These calculated values have been blurred a little, so none is exact.

In the case of arsenic substituting for germanium next to nitrogen substituting for oxygen in argutite (GeO2), the lowest calculated energy vs. the NN pair (charge 0, separation 3.45 Å) from approximate r²SCAN is 0.5 eV.
In approximate PBE0, the transition level ε(6-/7-) measured from the VBM associated with Si on Hf's site next to Ta on Hf's site in HfO2 (Pca21) (remark: some electrons of Si_Hf–Ta_Hf(-6) may be the host's own; Si_Hf–Ta_Hf(-6) may not be converged; some electrons of Si_Hf–Ta_Hf(-7) may be the host's own; Si_Hf–Ta_Hf(-7) may not be converged; the host may rearrange around Si_Hf–Ta_Hf(-6)) is 6.33 eV.
Evaluating the energy of segregation to the interface from within GaAs for silicon sitting on gallium or indium sites where the In0.25Ga0.75As layer meets the underlying GaAs(001) (1.56×10¹⁴/cm²) with approximate r²SCAN gives -0.04 eV.
Evaluating the migration barrier for 3D percolation for W migration by the interstitial mechanism in TiO2 (I41/amd, anatase, charge +6) (remark: In r2SCAN a form with the displaced host atom further from the guest, or the host further rearranged, lies up to 0.5 eV below the lowest compact form) with approximate HSE06 gives about 2.82 eV.
For the junction between HgMgS (Hg content 6.25%) and Zn0.8125Mg0.1875S0.375Se0.625, pseudomorphic on GaAs(001), the CBM of the second layer relative to the first layer at the approximate HSE06 + SOC level of theory is about -0.04 eV.
For the CBM of the top layer relative to the bottom layer for monolayer ZrSeS stacked on monolayer SnS2, the approximate r2SCAN+rVV10 with HSE06 band edges value is about 0.38 eV.
